Estimates for ideal, clean interfaces

compound & functional & ideal work of separation [J/m^2] \\
\hline
R-3m KTbS2(10-14) on P63/mmc LiO(10-10) & ML-r²SCAN+rVV10 & 0.59 \\
P63/mmc Sr(10-11) on I4/mcm Fe2B(101) & ML-r²SCAN+rVV10 & 2.12 \\